Neural-network predictions for known or invented materials.

monoclinic ZrPd2Zn2(100) (No. 12) | ML-r2SCAN | WF 4.30 eV
Au (001)/fluorite-structured ThO2 (110) interface | ML-r²SCAN+rVV10 (remark: this method failed a lab check) | interfacial cleavage energy 0.91 J m-2
amorphous P0.8Ta0.2O2.5 on 4H-SiC | ML-r²SCAN with hybrid band edges (remark: a learned potential made the glass; this method failed a lab check) | electron injection barrier 3.30 eV
trigonal ScSnSi2(10-12) (No. 164) | ML-r2SCAN | γ_surf 0.78 J m-2
trigonal BaSr2MgSi2O8 (No. 164), nitrogen-for-oxygen substitution | ML-HSE06 (remark: further charges may be stable) | (1−/0) thermodynamic transition level above the valence band edge 2.43 eV
GaAs/In0.3125Al0.5625Ga0.125P interface, strained to AlAs0.6875P0.3125 (110) | ML-HSE06 with spin–orbit coupling (remark: this method failed a lab check) | VBO (first layer − the second layer) 0.84 eV
orthorhombic Zr6AlZn3Fe2 (No. 65) | ML-r2SCAN | bulk modulus 111 GPa
cubic ordered Rb1.5K0.5LiYF6 (No. 224) | ML-r²SCAN, quasi-harmonic to first order | mean linear thermal expansion coefficient at 300 K from r2SCAN 31.0 ppm/K
amorphous Y88Hf12 oxide | ML-r2SCAN (remark: a learned potential made the glass) | static relative permittivity 18.7
Ir(001) on Sr2TiO4(001) (K2NiF4 structure) | ML-r²SCAN+rVV10 (remark: this method failed a lab check) | interfacial cleavage energy 1.46 J m-2
a-SiO2/(Tb,Ta)Ox/a-HfO2 (Tb:Ta = 50:50 in the interlayer) | ML-r2SCAN (remark: a learned potential made the glass; this method failed a lab check; the HfO2 is largely crystalline) | change in threshold voltage -0.189 V
La2UTc2 (C2/c) | ML-r²SCAN+rVV10 | modulus of rigidity 23.9 GPa